Machine-learning estimates, not calculations

When H_i(-1) in SnO2 (rutile) is calculated with estimated r2SCAN, the kinetic barrier to long-range diffusion is 0.76 eV.
We ran estimated HSE06 on N in place of one C atom beside Bi substituting for C in diamond (C) and found that its charge-neutral pair binding energy is 3.43 eV.
When Al on Sc's site next to P on O's site in C-type Sc2O3 is calculated with estimated HSE06 (remark: shallow levels aren't counted), the position of the +7/+5 level above the VBM is 0.96 eV.
When a H_i interstitial beside carbon on the gallium site in β-Ga2O3 is calculated with surrogate HSE06, the binding energy (positive if they attract) (C_Ga(+1) + H_i(+1) → C_Ga–H_i(+2)) is 0.81 eV.
When interstitial F in the first coordination shell of substitutional Ba on the Ga site in wurtzite GaN is calculated with ML-predicted HSE06, the binding energy (positive if they attract) (Ba_Ga(0) + F_i(0) → Ba_Ga–F_i(0)) is 1.59 eV.
We ran estimated HSE06 on the C_Al-P_Al pair in w-AlN (remark: shallow levels aren't counted) and found that its thermodynamic charge transition level (+1/0) from the valence band is 3.82 eV.
We ran surrogate HSE06 on Ag on Ga's site next to Cd on Zn's site in InGaZnO4 (space group P2/m) (an ordered alloy) and found that its neutral-state association energy is 0.1 eV.
When an extra Cl atom between lattice sites paired with S occupying one F site at nearest-neighbour distance in CaF2 (space group Fm-3m) is calculated with surrogate HSE06, the complex binding energy, S_F(0) + Cl_i(0) → S_F–Cl_i(0) is 1.85 eV.
When a single N atom replacing O and the P_O substitutional defect side by side in bixbyite In2O3 is calculated with estimated HSE06 (remark: shallow levels aren't counted), the transition level for +2/0 relative to the VBM is 2.3 eV.
We ran estimated HSE06 on the nearest-neighbour pair of a single S vacancy and the Al-on-Mo substitution in bulk 2H-MoS2 (remark: shallow levels aren't counted) and found that its location of ε(-1/-2) above the valence band edge is 0.46 eV.
When a pair made of the vanadium interstitial and the potassium interstitial in β-silicon nitride is calculated with ML-predicted DFT-HSE06, the E_b (> 0 is attractive) for neutral defects is 2.07 eV.
When As on Se's site next to interstitial Ni in bulk 2H-WSe2 is calculated with estimated HSE06 (remark: shallow levels aren't counted), the transition level above valence band (+1/0) is 0.11 eV.